formula  theory  remark  result
GaAs$_{1-x}$P$_x$ (x = 0.3125)/In$_{0.75}$Ga$_{0.25}$As$_{0.5625}$P$_{0.4375}$ interface on InP(001)  ML-HSE06 + SOC  this method failed a lab check  CBO (In$_{0.75}$Ga$_{0.25}$As$_{0.5625}$P$_{0.4375}$ relative to GaAs$_{0.6875}$P$_{0.3125}$) -0.3 eV
In0.1875Al0.8125Sb/In0.0625Ga0.9375As0.3125Sb0.6875 on Al0.8125Ga0.1875Sb(001)  ML-HSE06 + SOC  this method failed a lab check  CBO (In$_{0.0625}$Ga$_{0.9375}$As$_{0.3125}$Sb$_{0.6875}$ relative to In$_{0.1875}$Al$_{0.8125}$Sb) -0.9 eV